Estimated by a model fitted to DFT

At the surrogate r2SCAN+rVV10 level, orthorhombic TlF(001) on top of orthorhombic SrZnO₂(001) shows a work of separation of 1.4 J/m².
At the surrogate r2SCAN+rVV10 level, tetragonal Zr₂Ni(101) on top of cubic ScSe(100) shows a work of separation of 1.6 J/m².
According to surrogate r2SCAN+rVV10, P6/mmm MgB2(10-11) on Ia-3 Mg3P2(110) (remark: this method failed a lab check: work of separation) has a work of separation of 1.6 J/m².
According to surrogate r2SCAN+rVV10, cubic LiZn(111) on top of cubic Ca(111) has a work of separation of 1 J/m².
At the surrogate r2SCAN+rVV10 level, P-3m1 Nd2O2Se(0001) on I-42d ZnGeP2(110) shows a work of separation of 0.8 J/m².
According to surrogate r2SCAN+rVV10, P63/mmc PdTe(10-10) on Pnma Sr3SiO(100) (remark: this method failed a lab check: work of separation) has a work of separation of 1.4 J/m².
According to surrogate r2SCAN+rVV10, Pmc21 AlGaN2(010) [wurtzite (10-10)] on Pnma YCuS2(100) has a work of separation of 0.7 J/m².
According to surrogate r2SCAN+rVV10, P6/mmm YSi2(10-11) on Cmcm ZrSi2(001) has a work of separation of 1.9 J/m².
At the surrogate r2SCAN+rVV10 level, cubic ScS(100) on top of cubic LaSn₃(110) shows a work of separation of 0.8 J/m².
According to surrogate r2SCAN+rVV10, cubic SnF₃(110) on top of monoclinic As₂Se₃(010) has a work of separation of 0.2 J/m².
According to surrogate r2SCAN+rVV10, hexagonal Nb₄AlC₃(0001) on top of tetragonal MoSi₂(101) has a work of separation of 4.3 J/m².
At the surrogate r2SCAN+rVV10 level, cubic Nb(110) on top of cubic FeCo(110) shows a work of separation of 4.9 J/m².
According to surrogate r2SCAN+rVV10, Cmmm Nb5B6(010) on P42/nmc HfO2(001) (remark: this method failed a lab check: work of separation) has a work of separation of 2.5 J/m².
According to surrogate r2SCAN+rVV10, rhombohedral Bi₄Te₃(101̄4) on top of tetragonal GeO₂(100) has a work of separation of 0.4 J/m².
At the surrogate r2SCAN+rVV10 level, tetragonal Pb₂ZrTiO₆(100) [perovskite (110)] on top of cubic InP(110) shows a work of separation of 1.2 J/m².
At the surrogate r2SCAN+rVV10 level, Sn(100) on LaPO4(001) (monazite structure) (remark: this method failed a lab check: a work of adhesion's change between two substrates) shows a work of separation of 0.5 J/m².